Estimates, from a fitted model

For each compound: ML-estimated forbidden gap [electron volts]; ML-estimated Debye temperature [K]
BiSb(SeI)₂ is 1.42, 130
Al₁₀SiPb₃O₂₀ is 4.92, 450
Ag₂Fe₄O₇ is 1.76, 380
Na₀.₈Au₀.₂Se₂ is 1.53, 180
Al0.9In0.1N is 4.96, 820
HgZn₂Te₀.₆Se₂.₄ is 1.09, 200
Tb₂.₅Sb₁.₅S₆ is 1.57, 260
Rb₂Zn₃S₄ is 3.82, 250
AsRh₃O₆ is 1.48, 440
P2₁/c Ba₂Sb₂S₃O₂ is 2.44, 210
EuYAgTe3 is 1.28, 180
P2₁/m Ba₂SiTe₂S₂ is 2.48, 180
Nd₈Sm₂Mg₃Se₃S₁₅ is 2.24, 280
Na₄TaMnO₆ is 2.37, 440
LaFe₂BiS₆ is 0.62, 260
Cd₂AlPO₆ is 4.50, 430